ML estimates (not simulated directly):

ML-DFT (r2SCAN) run on Al3Sn (Cmcm) finished: mean linear CTE at 300 K = 19.8 ppm/°C
ML-r2SCAN, quasi-harmonic to first order run on YSn17Ge3 (P6_3mc) finished: αV/3 at 300 K (r2SCAN) = 7.6 ppm/°C
ML-r2SCAN, quasi-harmonic to first order run on OsC (P-6m2) finished: αV/3 at 300 K (r2SCAN) = 4.0 ppm/°C
ML-r2SCAN, quasi-harmonic to first order run on Zr6OGa2 (P-62m) finished: αV/3 at 300 K (r2SCAN) = 8.3 ppm/°C